# Output of a DFT surrogate for possibly hypothetical materials

formula, space group, theory, formation energy [eV/atom]
MnAg16Mg7O32, "I-4, #82", ML-r²SCAN, -0.87